All values below are estimates from a machine-learned model of what the named method would give, not calculations or measurements. Some random noise has been added.

The predicted work of separation after relaxation for NiAl(110) bonded to BeAl₂O₄(100) (olivine type) with chromium impurities at 1.0e15 cm⁻² in between (remark: not checked against measurements), using surrogate r²SCAN, is about 1.95 J/m2.
What does surrogate r²SCAN+rVV10 give for the work of separation (relaxed, with the impurity staying on whichever surface gives the lower energy) of a film of Cu(111) on NiGe(111) (MnP type) with an amount of chlorine equivalent to 1/2 ML at the interface (remark: this method has passed no lab check, and failed one on pairs that react)? 0.7 J/m2.
According to surrogate r²SCAN+rVV10, the work of separation (relaxed, with the impurity staying on whichever surface gives the lower energy) for Cu(001) deposited over a sheet density of 1.3e15 silicon atoms per cm² on C-terminated WC(0001) (tungsten carbide type) (remark: this method has passed no lab check, and failed one on pairs that react) equals about 3.02 J/m2.
In the case of W(110) on TiN(001) (rock salt type) with 2.8e14 sulfur atoms per square centimetre between them (remark: not checked against measurements), the relaxed separation work (lower of the values for leaving the impurity on the film or on the substrate) from surrogate r²SCAN is 0.39 J/m2.
The work of adhesion (energy per area to part the interface into relaxed surfaces, leaving the impurity where the energy is lower) obtained with surrogate r²SCAN+rVV10 for the Cd(0001)/ZrC(001) (rock salt type) junction incorporating fluorine at a dose of 1.3e15 cm^-2 (remark: this method has passed no lab check, and failed one on pairs that react) is about 1.3 J/m2.
The table lists the surrogate r²SCAN relaxed interfacial work of separation for the In(101)/BaF₂(111) (fluorite type) stack with sulfur at 7.6 atoms per nm² between the layers (remark: not checked against measurements) as 0.3 J/m2.
Checked the surrogate r²SCAN work of adhesion (energy per area to part the interface into relaxed surfaces, leaving the impurity where the energy is lower) for a film of Ta(110) on HfC(001) (rock salt type) with carbon at a coverage of 1 ML at the interface (remark: not checked against measurements) and got 2.0 J/m2.
The table lists the surrogate r²SCAN+rVV10 work of separation (relaxed, with the impurity staying on whichever surface gives the lower energy) for an interface holding chlorine at 13.8 atoms per nm² between NiAl(110) and Ti-terminated TiB₂(0001) (aluminium diboride type) (remark: this method has passed no lab check, and failed one on pairs that react) as about 0.5 J/m2.
The surrogate r²SCAN+rVV10 number for the relaxed interfacial work of separation of an interface holding aluminum at a coverage of 0.79 ML between Zn(0001) and NbB(111) (CrB type) (remark: this method has passed no lab check, and failed one on pairs that react) is 1.60 J/m2.
Result for Sn(100) bonded to WSi₂(001) (molybdenum disilicide type) with boron at an areal density of 11.7 nm^-2 in between (remark: this method has passed no lab check, and failed one on pairs that react), surrogate r²SCAN+rVV10 level, interfacial work of separation: 1.0 J/m2.
The relaxed separation energy per unit area obtained with surrogate r²SCAN+rVV10 for an overlayer of Pb(001) on TiO2-terminated SrTiO₃(001) (cubic perovskite type) with oxygen at an areal density of 7.4 nm^-2 at the buried interface (remark: this method failed a lab check: a work of adhesion's change between two substrates) is about 0.4 J/m2.
Surrogate r²SCAN+rVV10 predicts the relaxed film-substrate work of separation for the Cr(110)/Ti-terminated Ti₅Si₃(0001) (Mn5Si3 type) interface after the addition of silicon at 10.5 atoms per nm² (remark: this method has passed no lab check, and failed one on pairs that react) to be about 3.38 J/m2.
The relaxed separation work (lower of the values for leaving the impurity on the film or on the substrate) that surrogate r²SCAN+rVV10 assigns to the Rh(001)/PdCoO₂(01-12) (delafossite type) junction incorporating 2.3 atoms of magnesium per square nanometre (remark: this method has passed no lab check, and failed one on pairs that react) is 2.44 J/m2.
Within surrogate r²SCAN+rVV10, the relaxed work of separation for Ga(010) on Y₂O₃(110) (bixbyite type) with hydrogen at an areal density of 13.9 nm^-2 between them (remark: this method failed a lab check: a work of adhesion's change between two substrates) comes to about 1.1 J/m2.
Surrogate r²SCAN predicts the work of separation for the Mo(110)-on-CoSi(110) (FeSi type) interface carrying manganese at 11.1 atoms per nm² (remark: not checked against measurements) to be about 4.5 J/m2.
